tetragonal NdTiZn (P4/nmm, #129)
functional: ML-DFT (PBEsol)
bulk modulus: 68 GPa

AlSb(001) contacted by Ta5Si3
functional: ML-DFT (r2SCAN)
interface energy: 1.48 J/m²

cubic AuGe4Ru3 (Im-3m, #229)
functional: ML-hybrid DFT (HSE06)
estimated band gap: 0.00 eV

film of Zn(0001) on LiF(001)
functional: ML-r2SCAN+rVV10 with HSE06 band edges
electron barrier: 5.94 eV

BP(111)B/Ca3BiN(110)
functional: ML-r2SCAN+rVV10
remark: this method failed a lab check
work of separation: 1.62 J/m²

Fe(100)/Na(110)
functional: ML-r2SCAN+rVV10
remark: this method failed a lab check
work of separation: 1.00 J/m²

amorphous SiO2/HfO2 with an oxide layer of 50% P and 50% Sc
functional: ML-DFT (r2SCAN)
remark: a learned potential made the glass; this method failed a lab check; the HfO2 is largely crystalline
threshold shift: -0.279 V

tetragonal CaCuGa2Zn (P4/nmm, #129)
functional: ML-DFT (r2SCAN)
plasma frequency: 6.25 eV